Machine-learning estimates for materials that may not exist:

| formula | space group | case | functional | remark | result |
|---|---|---|---|---|---|
| Li(110)/paratellurite-structured TeO₂(101) | - | - | ML-r2SCAN+rVV10 | this method failed a lab check | separation work 3.38 J/m² |
| tetragonal Ca₃La₃SnAsPd₅ | P4/mmm | (101) surface | ML-RPBE | - | RPBE-calculated oxygen adsorption energy ΔE_O* -1.66 eV |
| tetragonal Ti₂Mg₂BaO₇ | I4/mmm | - | ML-r²SCAN | - | electron effective mass m* 0.87 m_e |
| tetragonal PbGa₂Zn₂ | I4/mmm | - | ML-r²SCAN | - | plasma frequency 8.15 eV |
| Zr3Bi3MoRh2 | Cm | - | ML-HSE06 | - | predicted E_gap 0.26 eV |
| α2-Ti₃Al(10-10)/trigonal SrMg₂Sb₂(0001) | - | - | ML-r2SCAN+rVV10 with HSE06 band edges | this method failed a lab check | electron injection barrier 0.37 eV |
| amorphous Si85Y11Ti4 oxide | - | - | ML-r²SCAN | a learned potential made the glass | predicted energy gap including band tails 3.94 eV |
| Be(0001)/Ti-terminated 211 MAX-structured Ti₂AlN(0001) | - | - | ML-r2SCAN+rVV10 | this method failed a lab check | separation work 4.67 J/m² |
| In₀.₁₂₅Al₀.₃₁₂₅Ga₀.₅₆₂₅P/In₀.₅Al₀.₅P heterojunction (substrate: In₀.₁₂₅Ga₀.₈₇₅As(001)) | - | - | ML-HSE06 + SOC | this method failed a lab check | barrier height for electrons going from In₀.₁₂₅Al₀.₃₁₂₅Ga₀.₅₆₂₅P to In₀.₅Al₀.₅P 0.10 eV |
| AlGaN₂(10-10) contacted by Tm | - | - | ML-r²SCAN | - | interface energy -2.75 J/m² |
| GdSc6AlMo9O39 | P63 | Gd and Al on each other's sites, charge: 0 | ML-r2SCAN+U | - | swap energy ΔE_swap for two nearby atoms 2.00 eV |
| cubic SiS₂ | I-43m | (110) surface | ML-r2SCAN+rVV10 | - | surface formation energy 0.42 J/m² |